Machine-learning estimates, not calculations

ML-predicted HSE gives a Cl–Sn defect pair (Cl_{i}–Sn_{Si}) in sinoite (N2OSi2) (remark: shallow levels aren't counted) a charge-state transition level (+/0) referenced to the VBM of 2.07 eV.

ML-estimated HSE gives an In–C defect pair (InC–CSi) in 4H-CSi a pairing energy ((C_{Si}–In_{C})⁻ from C_{Si}⁰ + In_{C}⁻, isolated defects minus complex) of 1.74 eV.

estimated HSE predicts that a N–Cd defect pair (N_{i}–Cd_{Ga}) in zinc-blende AsGa [No. 216] has a pairing energy (neutral defects, isolated defects minus complex) of 0.89 eV.

ML-r²SCAN gives Pd interstitial migration in zinc-blende SeZn [No. 216] (q=+2) a migration barrier of 0.58 eV.

ML-predicted r²SCAN gives Ga interstitial migration in orthorhombic F3Y [No. 62] (q=+3) a migration barrier of 1.66 eV.

ML-HSE gives a Cu–La defect pair (Cu_{i}–La_{Hf}) in ferroelectric orthorhombic HfO2 (remark: shallow levels aren't counted) a charge-state transition level (+/0) referenced to the VBM of 2.45 eV.

ML-estimated HSE predicts that P on Ce's site next to interstitial Cl in ceria (CeO2) [Fm-3m] has a pairing energy ((P_{Ce}–Cl_{i})³⁺ from P_{Ce}²⁺ + Cl_{i}⁺, isolated defects minus complex) of 0.76 eV.

estimated r²SCAN predicts that diffusion of the B_{Zr}-V_{Zr} complex in rock-salt NZr [No. 225] has a migration barrier of 3.07 eV.